A fitted model's guesses for known or invented materials (not first-principles results).

At the ML-RPBE level, the (331) surface of NiO (nickel oxide) (Fm-3m, no. 225) shows a RPBE adsorption energy of OOH of 3.66 eV. At the ML-RPBE level, the (100) surface of O11Pd3Y3 (Pn-3, no. 201) shows a RPBE-calculated chlorine adsorption energy ΔE_Cl* of -0.38 eV. At the ML model of the study of adsorption in HSE06 (starting from r2SCAN's structures) level, the (110) surface of BBi3S6 (P2, no. 3) shows an Ead of H using HSE06 of 0.38 eV. According to an ML model of the study of adsorption in HSE06 (starting from r2SCAN's structures), the (010) surface of HfZr2Ga3 (Cmcm) has an Ead of H using HSE06 of -0.43 eV. According to an ML model of the study of adsorption in HSE06 (starting from r2SCAN's structures), the (110) surface of B4CaLa3Pt14Sr2 (Cm, no. 8) has an energy of adsorption of OH from the Heyd–Scuseria–Ernzerhof (HSE06) functional of -1.40 eV. According to ML-r2SCAN, the (103) surface of Ge2Pd2Tb (I4/mmm, no. 139) has a r²SCAN ΔE_ads(H) of -0.04 eV. At the ML-r2SCAN level, the (110) surface of AsCr2N (Pmmn, no. 59) shows an adsorption energy of H2O calculated with the r²SCAN functional of -0.73 eV. According to ML-RPBE, the (010) surface of AuPd2Ta (Pmmm, no. 47) has a RPBE-calculated sulfur adsorption energy ΔE_S* of -1.37 eV. According to an ML model of the study of adsorption in HSE06+D4 (starting from r2SCAN+rVV10's structures), the (010) surface of Ba2O11Sb2Sr4 (P1, no. 1) has a S* adsorption energy ΔE_ads (hybrid DFT, HSE06+D4) of -0.49 eV. According to ML-RPBE, the (11-2) surface of AlIn3N4 (Cm, no. 8) has a RPBE-calculated hydrogen adsorption energy ΔE_H* of -1.05 eV. According to ML-RPBE, the (0001) surface of Co3La (R-3m, no. 166) has a RPBE adsorption energy of CO of -1.71 eV. According to ML-RPBE, the (110) surface of ZrTi2O6 (P42/mnm) has a RPBE-calculated hydrogen adsorption energy ΔE_H* of -0.11 eV. According to ML-RPBE, the (110) surface of Bi2O6Te (P21/c, no. 14) has a RPBE-calculated oxygen adsorption energy ΔE_O* of 3.09 eV. According to ML-r2SCAN, the (100) surface of CNZr2 (C2/m, no. 12) has an adsorption energy of CO calculated with the r²SCAN functional of -1.13 eV. According to ML-RPBE, the (01-15) surface of C2HfTi (R-3m, no. 166) has a RPBE-calculated oxygen adsorption energy ΔE_O* of -0.22 eV. According to ML-r2SCAN, the (110) surface of Ge2PbRb4Sn (I-4, no. 82) has an adsorption energy of NH3 calculated with the r²SCAN functional of -0.53 eV. At the ML-RPBE level, the (101) surface of Zr3Co (Pnma) shows a RPBE-calculated nitrogen adsorption energy ΔE_N* of -2.63 eV. According to ML-RPBE, the (10-10) surface of Rh6In3Mo2Au2 (P-62m) has a RPBE-calculated hydrogen adsorption energy ΔE_H* of -0.41 eV. According to ML-RPBE, the (101) surface of Ag2Hf6Hg4N3 (C2/m, no. 12) has a RPBE-calculated hydrogen adsorption energy ΔE_H* of -0.53 eV. At the ML-RPBE level, the (241) surface of C8Nb2Nd4SmTb (C2/m, no. 12) shows a RPBE-calculated hydrogen adsorption energy ΔE_H* of -0.94 eV. According to an ML model of the study of adsorption in HSE06 (starting from r2SCAN's structures), the (011) surface of B2Fe2Ta (Pmc21, no. 26) has an Ead of S using HSE06 of -2.80 eV. According to ML-RPBE, the (130) surface of CaCuSi4 (Cmcm, no. 63) has a RPBE-calculated chlorine adsorption energy ΔE_Cl* of -1.49 eV. At the ML-RPBE level, the (110) surface of O4Zr5 (I4/m, no. 87) shows a RPBE-calculated sulfur adsorption energy ΔE_S* of -3.00 eV. At the ML-r2SCAN level, the (111) surface of NbO2 (niobium dioxide) (P42/mnm, no. 136) shows a r²SCAN ΔE_ads(F) of -2.31 eV.